Estimated by a model fitted to DFT

We ran ML-DFT-r2SCAN on Y migration by the vacancy mechanism in SiC in F-43m (3C, on C's site, paired with a vacancy of C, charge +1) and found that its migration barrier is 6.28 eV.